This document contains no calculations or measurements, only machine-learned estimates of what each named method would give. Some random noise has been added.

For the binding energy (positive if they attract) (between neutral defects) for the vacancy-Li pair (V_N–Liᵢ) in c-BN, the surrogate DFT-HSE06 value is 3.7 eV.
For a Si vacancy paired with a Cd-on-Si substitution in beta-Si3N4, the binding energy of the complex (neutral defects, positive if bound) at the surrogate DFT-HSE06 level of theory is 4.29 eV.
Entry for S in an interstitial position paired with a W-on-Sr substitution in antiferrodistortive TiSrO3: surrogate DFT-HSE06 binding energy (positive if they attract) (between neutral defects) = 5.8 eV.
The value we adopt for the surrogate DFT-HSE06 pair binding energy (neutral pair from neutral constituents, positive if bound) of the complex formed by a sodium-for-silicon substitution and interstitial vanadium in beta-trisilicon tetranitride is 6.2 eV.
The surrogate DFT-HSE06 prediction for the association energy (neutral defects, isolated defects minus complex) of As on Zn's site next to Y on Zn's site in zinc-blende ZnS (F-43m) is 0.4 eV.
The value we adopt for the surrogate DFT-HSE06 binding energy (positive if they attract) (between neutral defects) of P on O's site next to Zn on In's site in bixbyite In2O3 (Ia-3) is 2.1 eV.
Entry for Cl$_{\mathrm{O}}$–F$_{\mathrm{i}}$ in anatase titanium dioxide (I4$_{1}$/amd, no. 141): surrogate DFT-HSE06 binding energy (positive if they attract) (between neutral defects) = 2.9 eV.
Surrogate DFT-HSE06 predicts the binding energy E$_{b}$ (positive if bound) for neutral defects for Nb on Zn's site next to Y on Zn's site in zinc-blende ZnS (F-43m) to be 0.3 eV.
The surrogate DFT-HSE06 binding energy (positive if they attract) (between neutral defects) for a Sb–Zn defect pair (Sb_Ga–Zn_Ga) in zinc-blende gallium arsenide (F-43m) is 1.6 eV.
The entry for a Ru-on-Ge substitution neighboring a Ta-on-Ge substitution in quartz-type germania records the surrogate DFT-HSE06 pairing energy for neutral defects (energy released on pairing) as about 3.46 eV.
For the association energy for neutral pair from neutral constituents (> 0 is attractive) of the nickel–aluminum complex (Ni_i–Al_i) in rutile tin(IV) oxide, surrogate DFT-HSE06 yields -0.2 eV.
At the surrogate DFT-HSE06 level, the binding energy of the complex for neutral pair from neutral constituents (positive = bound) for interstitial Mo next to interstitial Nb in 2H-WSe2 (P63/mmc) is about 2.3 eV.
In surrogate DFT-HSE06, the binding energy (positive if they attract) (between neutral defects) associated with the complex formed by the tungsten interstitial and substitutional silver on the gallium site (Wᵢ–Ag_Ga) in beta-Ga₂O₃ is 5.98 eV.
For a vacancy of O next to interstitial Cl in Si2N2O (Cmc21), surrogate DFT-HSE06 gives the binding energy (positive = bound) for neutral pair from neutral constituents as about 6.2 eV.
For the binding energy (positive if they attract) (between neutral defects) for Bi on O's site next to Ge on Y's site in cubic Y2O3 (Ia-3), the surrogate DFT-HSE06 value is about 4.4 eV.
Method: surrogate DFT-HSE06; property: complex binding energy (neutral pair from neutral constituents, energy cost of separating the pair); structure: the F-Fe pair (Fᵢ–Feᵢ) in cubic AsGa; value: 1.54 eV.
This section concerns Li on Zn's site next to interstitial Cl in wurtzite ZnO (P63mc), whose binding energy Eb (neutral pair from neutral constituents, positive if bound) in surrogate DFT-HSE06 is about 1.66 eV.
